Neural-network predictions for materials that may not exist

formula & symmetry & functional & electron polaron mass [m_e] \\
\hline
Nb2Sr4SO12 & R3m & ML-r²SCAN & 5 \\